Neural-network predictions for real and hypothetical materials (not first-principles results):

[ML-r²SCAN+rVV10] amorphous Y66Sb20Si14 oxide (remark: a learned potential made the glass): Young's modulus = 104 GPa
[ML-r²SCAN+rVV10] melt-quenched amorphous tin-tellurium (4 at.% Sn and 96 at.% Te) (remark: a learned potential made the glass): Young's modulus = 20 GPa
[ML-r²SCAN+rVV10] melt-quenched amorphous GeTe6S3 (remark: a learned potential made the glass): Young's modulus = 18 GPa
[ML-r²SCAN+rVV10] melt-quenched amorphous Si28.3Zn7.5O64.2 (remark: a learned potential made the glass): Young's modulus = 61 GPa
[ML-r²SCAN+rVV10] melt-quenched amorphous Ga36.2Ti3.1O60.6 (remark: a learned potential made the glass): Young's modulus = 116 GPa
[ML-r²SCAN+rVV10] melt-quenched amorphous Si24.7K13.8Li3.4O58.1 (remark: a learned potential made the glass): Young's modulus = 39 GPa
[ML-r²SCAN+rVV10] amorphous Zr34La33Si24Hf9 oxide (remark: a learned potential made the glass): Young's modulus = 98 GPa
[ML-r²SCAN+rVV10] melt-quenched amorphous Zr26.5Ca10.3O63.2 (remark: a learned potential made the glass): Young's modulus = 117 GPa
[ML-r²SCAN+rVV10] melt-quenched amorphous silicon-arsenic-tellurium (52 at.% Si, 5 at.% As and 43 at.% Te) (remark: a learned potential made the glass): Young's modulus = 33 GPa
[ML-r²SCAN+rVV10] amorphous Ti76Mo24 oxynitride with 12% N (remark: a learned potential made the glass): Young's modulus = 117 GPa
[ML-r²SCAN+rVV10] melt-quenched amorphous germanium-tellurium-selenium-sulfur (12 at.% Ge, 55 at.% Te, 11 at.% Se and 22 at.% S) (remark: a learned potential made the glass): Young's modulus = 18 GPa
[ML-r²SCAN+rVV10] melt-quenched amorphous gallium-silicon-arsenic-selenium (23 at.% Ga, 9 at.% Si, 38 at.% As and 30 at.% Se) (remark: a learned potential made the glass): Young's modulus = 39 GPa
[ML-r²SCAN+rVV10] amorphous As58Ta10In4Se28 (remark: a learned potential made the glass): Young's modulus = 29 GPa
[ML-r²SCAN+rVV10] amorphous Mg61Al23P16 oxide (remark: a learned potential made the glass): Young's modulus = 114 GPa
[ML-r²SCAN+rVV10] amorphous Sb9In56Fe35 (remark: a learned potential made the glass): Young's modulus = 56 GPa
[ML-r²SCAN+rVV10] melt-quenched amorphous germanium-antimony-tellurium (16 at.% Ge, 34 at.% Sb and 50 at.% Te) (remark: a learned potential made the glass): Young's modulus = 23 GPa